Neural-network predictions for known or invented materials.

* monoclinic Be$_2$Si$_2$AsP$_3$ (C2, no. 5): ML-r2SCAN r2SCAN-BTE orientationally averaged lattice thermal conductivity at 300 K in the isotopically pure limit 90 W/(m K)
* V2O5 (Fdd2), at 300 K: ML-r2SCAN isotopically pure κ$_{ph}$ 1.29 W/(m K)